Estimates for ideal, clean interfaces

Crystal; Theory; Remark; Interfacial work of separation [J m⁻²]
Co2MnSi(111)/MoSi2(110); surrogate r2SCAN+rVV10; -; 4
RuO2(100)/InTe(111); surrogate r2SCAN+rVV10; -; 1.5
ZrN(100)/LaTe(100); surrogate r2SCAN+rVV10; -; 1
TiIr3(100)/WO3(001); surrogate r2SCAN+rVV10; this method failed a lab check: work of separation; 1.8
TaNi2(110)/Sc2C(0001); surrogate r2SCAN+rVV10; -; 3.5
Fe3Si(110)/PdGa(110); surrogate r2SCAN+rVV10; -; 2.9
TbHg(111)/Pr2O2Se(0001); surrogate r2SCAN+rVV10; this method failed a lab check: work of separation; 1.6
HfH2(101)/BaMg2As2(10-11); surrogate r2SCAN+rVV10; this method failed a lab check: work of separation; 0.8
WC(11-20)/Rh(110); surrogate r2SCAN+rVV10; -; 4.8
InGaO3(0001)/CsS(011); surrogate r2SCAN+rVV10; -; 0.6
Cu3TaS4(110)/PbTe(110); surrogate r2SCAN+rVV10; -; 0.7
LaRu2(110)/VTc(100); surrogate r2SCAN+rVV10; -; 5.1
Bi3Se4(0001)/Y2BiO2(103); surrogate r2SCAN+rVV10; -; 0.8
Pt(100)/Y3Ge5(011); surrogate r2SCAN+rVV10; -; 4.3
W(110)/La2SiO5(100) (X1 oxyorthosilicate type); surrogate r2SCAN+rVV10; this method failed a lab check: a work of adhesion's change between two substrates; 1.4
Au(111)/Ti5Si3(10-11); surrogate r2SCAN+rVV10; -; 3.3
BaSiF6(10-10)/ScN(100); surrogate r2SCAN+rVV10; -; 0.5
CuTe(001)/DyH2(111); surrogate r2SCAN+rVV10; -; 1.2
P31c Si3N4(10-10) on F-43m SiGe(110); surrogate r2SCAN+rVV10; -; 2.4
Im-3m Ta(100) on Fm-3m Au(110); surrogate r2SCAN+rVV10; -; 4.4
R-3m Y2C(0001) on Pm-3m Sc3InN(100); surrogate r2SCAN+rVV10; -; 2
Hf5Te4(100)/Ni(110); surrogate r2SCAN+rVV10; -; 3
ScGe(001)/SrZnF4(001); surrogate r2SCAN+rVV10; this method failed a lab check: work of separation; 1.2
ZrSi(111)/FeP2(010); surrogate r2SCAN+rVV10; this method failed a lab check: work of separation; 2.8